Estimates for ideal, clean interfaces

ML-predicted r2SCAN+rVV10 gives R-3m bismuth(0001) on top of P-3m1 zirconium diselenide (0001) (remark: this method failed a lab check: work of separation) an ideal work of separation of 0.38 J m-2.
ML-predicted r2SCAN+rVV10 predicts that R-3m B6As(0001) on P-3m1 MgO2H2(0001) has an ideal work of separation of 0.37 J m-2.
ML-predicted r2SCAN+rVV10 predicts that I-42d silver indium selenide (110) on top of P-3m1 magnesium iodide (0001) has an ideal work of separation of 0.16 J m-2.
ML-predicted r2SCAN+rVV10 gives Fd-3m germanium(100) on top of P4/nmm thorium oxysulfide (001) an ideal work of separation of 0.95 J m-2.